Machine-learning estimates, not calculations

{"formula": "BN", "case": "vacancy-assisted La on B sites (with V_B) in charge state -3, zinc-blende", "xc": "ML-estimated r2SCAN", "activation energy for migration [eV]": 4.01}
{"formula": "bixbyite Sc2O3", "case": "diffusing C interstitials carrying total charge +2", "xc": "ML-predicted r2SCAN", "migration barrier [eV]": 1.74}
{"formula": "SiC", "sg": "P63mc", "case": "Bi hopping via vacancies, 4H, on Si's site, paired with a vacancy of Si, charge +2", "xc": "ML-r2SCAN", "migration barrier [eV]": 6.39}
{"formula": "TiO2", "case": "+1 state of interstitial Mn, anatase", "xc": "ML-r2SCAN", "activation energy for migration [eV]": 0.96}
{"formula": "Y2O3", "case": "vacancy-assisted P on O sites (with V_O), q = -1, bixbyite", "xc": "ML-estimated r2SCAN", "migration enthalpy [eV]": 2.81}
{"formula": "monoclinic ZrO2", "case": "+1 state of the interstitial Fe atom", "xc": "surrogate HSE06", "migration barrier [eV]": 2.69}
{"formula": "α-Al2O3", "case": "W_Al-V_Al pair carrying total charge 0", "xc": "ML-r2SCAN", "energy barrier for diffusion (excluding formation) [eV]": 2.92}
{"formula": "polar orthorhombic HfO2", "case": "In_int [+1]", "xc": "estimated r2SCAN", "migration barrier [eV]": 1.63}
{"formula": "SiO2", "sg": "P3221", "case": "Cu_int(0), α-quartz", "xc": "ML-estimated r2SCAN", "activation energy for migration [eV]": 0.13}